Estimates, from a fitted model

# ML-estimated bandgap [electron-volts]; ML-estimated Debye temperature θ_D [K]; ML-estimated volume per atom [Å³]; ML-estimated room-temperature thermal conductivity [W/(m K)]
K2Sn0.02Si0.98As2 (Ibam), 1.54, 200, 30, 1.6
Li5CsSe3, 3.45, 280, 22, 1.9
Fe0.1Sn0.9F2 (C2/c), 3.41, 190, 16.9, 1.0
HgScLiSe3, 1.75, 200, 23, 0.8
WTa4Er2Sr3S18, 1.29, 250, 22, 0.9
Cd0.65Zn0.5S0.35Se0.5, 1.70, 220, 24, 1.8
NdNi0.8Ir0.2O2, 1.36, 360, 13.1, 2.3
BiBaS3 (P212121), 1.38, 210, 27, 0.58